Surrogate-model predictions for real and hypothetical materials

Compound; Symmetry; System; Method; Result
TiMo2C2; #15; (110) surface plane; ML-RPBE; adsorption energy of N by RPBE -1.43 eV
SrCr2As2; #139; (001) surface plane; ML-BEEF-vdW, on RPBE's structures; adsorption energy of S by BEEF-vdW -1.90 eV
V6WCr2; P-1; (010) surface; ML-RPBE; adsorption energy of S by RPBE -3.11 eV
Pd3In2; #194; (10-10) surface plane; an ML model of the study of adsorption in HSE06 (starting from r2SCAN's structures); adsorption energy of H by HSE06 -0.41 eV
SmTaIn; #129; (101) surface plane; an ML model of the study of adsorption in HSE06 (starting from r2SCAN's structures); adsorption energy of O by HSE06 -2.94 eV
BiAuGa; #198; (100) surface plane; an ML model of the study of adsorption in HSE06 (starting from r2SCAN+rVV10's structures); adsorption energy of H by HSE06 0.14 eV
SrYPt2; #123; (103) surface plane; ML-RPBE; adsorption energy of H by RPBE -0.36 eV
YbBiO4; P2/c; (100) surface; an ML model of the study of adsorption in HSE06 (starting from r2SCAN's structures); adsorption energy of H by HSE06 -2.37 eV
La3CrCo2N3O6; #1; (101) surface plane; an ML model of the study of adsorption in HSE06+D4 (starting from r2SCAN's structures); adsorption energy of F by HSE06+D4 -0.78 eV
MgHfZr2; #123; (100) surface plane; an ML model of the study of adsorption in HSE06+D4 (starting from r2SCAN's structures); adsorption energy of N by HSE06+D4 -3.38 eV
Y2AuTe; #225; (111) surface plane; an ML model of the study of adsorption in HSE06+D4 (starting from r2SCAN's structures); adsorption energy of CO by HSE06+D4 -1.72 eV
Ir3Te2; #63; (130) surface plane; ML-r²SCAN; adsorption energy of F by r2SCAN 0.19 eV
SiAu4; #87; (121) surface plane; ML-RPBE; adsorption energy of Cl by RPBE -0.68 eV
Sr3IrCu; Pmmn; (013) surface; ML-r²SCAN; adsorption energy of NH3 by r2SCAN -0.67 eV
NaDyO2; #166; (10-11) surface plane; an ML model of the study of adsorption in HSE06 (starting from r2SCAN's structures); adsorption energy of O by HSE06 2.30 eV
Zr5TiIr6; C2/m; (10-1) surface; ML-RPBE; adsorption energy of C by RPBE 1.76 eV